# Properties predicted by machine learning for materials that may not exist

Calculations on tetragonal Hf2ZrAlNi [P4/mmm] with ML-r²SCAN yield an ε2^inter(3 eV) of 16.
Calculations on AgAl2S4 [P-42m] with ML-r²SCAN yield an average phonon wavenumber of 240 cm⁻¹.
Calculations on tetragonal CaZn2In2 [I4/mmm] with ML-r²SCAN yield a maximum ρλ over the transport axes of 14 ×10⁻¹⁶ Ω m².
With ML-r²SCAN and HSE06, we obtain for triclinic MnZn2Pt3F18 [P1] a clamped-ion polarisability of 27 Å³ per formula unit.
Calculations on monoclinic Na2Li5RuF12 [P2/c] with ML-r²SCAN yield a separation between the lowest conduction band and the next one of the same spin of 0.0 eV.
With ML-r²SCAN+rVV10, we obtain for SrTiPSe3 [P21/m] an intensity reflection coefficient at 450 nm of 33 %.
Calculations on La2RhAu3Sn2 [P3m1] with ML-r²SCAN yield an elastic stiffness constant C11 of 139 GPa.
Calculations on TaNb2Sn [P-4m2] with ML-r²SCAN yield a lowest of the three principal unscreened plasma energies of 3.4 eV.